Compound & Symmetry & Method & Static ε$_r$ \\
\hline
As2 Rb2 Zr1 & Ibam & ML-r2SCAN+rVV10 & 12.3 \\
Al4 Hf1 O10 Ti1 & P$\bar{3}$ & ML-r2SCAN meta-GGA & 20.7 \\